Estimates, from a fitted model

Columns: ML-estimated elastic constant C44 [gigapascals]; ML-estimated highest phonon frequency [cm⁻¹]
Mo3Sb5.69Te1.31, 73 270
Ta3Ga, 49.4 220
FVZr, 67 390
F3NaSr, 25.7 380
Cs3NaCr2O8, 12.3 930
Sr2CuGe2O7, 30.3 890
Hf0.5Zr0.5C0.91, 175 590
Mg0.94Zn0.06Te, 13.9 280
molybdenum monocarbide (MoC), 246 590
CsF10Sm3, 28.8 480
Al1.87Pt2.13, 74 350
CuFI, 11.3 350
MnTaTi (Im-3m, #229), 62 340
YCo0.05Cu0.95, 33.2 160
AgBi3, 9.3 110
Sr0.04Ba1.96N, 0.87 350
CaICl, 6.7 250
GeN, 53 770
DyFeRh, 41.9 230
NiTiF6, 44.2 660
LiClO3, 13.4 1000
Zn0.986Te0.3775S0.3775Sb0.259, 32.8 310
C2MgO6Sr, 33.7 1500
Ce0.03Nd0.97, 16.3 120